Estimated by a model fitted to DFT

Calculations on Fᵢ diffusion in bcc tantalum with surrogate r2SCAN yield a migration barrier of 0.87 eV.
With ML-predicted HSE06, we obtain for Brᵢ diffusion in bulk 2H-tungsten diselenide (-1 charge state) a migration barrier of 1.16 eV.
Calculations on Ptᵢ diffusion in rutile titanium dioxide (+4 charge state) with ML-r2SCAN yield a migration barrier of 1.53 eV.
With estimated HSE06, we obtain for Cuᵢ diffusion in Ge (germanium) (+2 charge state) a migration barrier of 0.25 eV.
With surrogate r2SCAN, we obtain for Cdᵢ diffusion in α-quartz germanium dioxide (neutral) a migration barrier of 0.44 eV.
With estimated r2SCAN, we obtain for V_Si-mediated Ta_Si diffusion in Si (silicon) (neutral) a migration barrier of 2.03 eV.
With ML-r2SCAN, we obtain for V_Te-mediated I_Te diffusion in CdTe (cadmium telluride) (+1 charge state) a migration barrier of 1.65 eV.
With ML-estimated r2SCAN, we obtain for Ptᵢ diffusion in InP (indium phosphide) (neutral) a migration barrier of 0.74 eV.
With ML-estimated r2SCAN, we obtain for As migration by the vacancy mechanism in W (Im-3m) (bcc, on W's site, paired with a vacancy of W) a migration barrier of 2.13 eV.
Calculations on Wᵢ diffusion in rhombohedral yttrium oxyfluoride (+1 charge state) with estimated r2SCAN yield a migration barrier of 1.52 eV.
With ML-predicted r2SCAN, we obtain for V_C-mediated Mo_C diffusion in 3C-silicon carbide (+3 charge state) a migration barrier of 5.49 eV.
Calculations on Li migration by the vacancy mechanism in GaP (F-43m) (zinc-blende, on Ga's site, paired with a vacancy of Ga, charge -5) with ML-r2SCAN yield a migration barrier of 1.84 eV.